Machine-learning estimates for materials that may not exist (not simulated directly).

With ML-r2SCAN, we obtain for Y2CSe in R-3m (remark: without LO-TO splitting) a highest zone-center phonon of 441 cm⁻¹.
With ML-r2SCAN, we obtain for CdGeB₁₁C₃N₁₂ in P1̄ (remark: without LO-TO splitting) a highest zone-center phonon of 1556 cm⁻¹.
Calculations on ScWO₄ in I4̄ with ML-r2SCAN (remark: without LO-TO splitting) yield a highest zone-center phonon of 812 cm⁻¹.
Calculations on SrIrO4 in Pnma with ML-r²SCAN+rVV10 (remark: without LO-TO splitting) yield a highest zone-center phonon of 780 cm⁻¹.